Rough figures, taken from calculations and perturbed at random

monoclinic hafnia, (Ba_Hf–Hᵢ) defect complex
functional: approximate HSE06 hybrid DFT
charge-state transition level (−/3−) referenced to the VBM: 4.35 eV

wurtzite GaN in P63mc, Sc on Ga's site next to a vacancy of N
functional: approximate HSE06 hybrid DFT
charge-state transition level (0/−) referenced to the VBM: 2.95 eV

HZO (HfZrO₄) in Pc, (N_O–Y_Zr) defect complex, ordered mixed crystal
functional: approximate HSE06 hybrid DFT
charge-state transition level (2+/+) referenced to the VBM: 1.56 eV

cubic indium(III) oxide, (Al_In–Ga_In) defect complex
functional: approximate HSE06 hybrid DFT
charge-state transition level (+/0) referenced to the VBM: 0.83 eV

α-quartz silicon dioxide in P3₂21, (Hf_Si–V_Si) defect complex
functional: approximate HSE06 hybrid DFT
remark: the host may rearrange around Hf_Si–v_Si(-1); Hf_Si–v_Si(-4) can rearrange into a lower defect; Hf_Si–v_Si(-4) has rearranged away from the named sites; Hf_Si–v_Si(-4) may not be converged; Hf_Si–v_Si can rearrange into a lower defect
charge-state transition level (−/4−) referenced to the VBM: 6.41 eV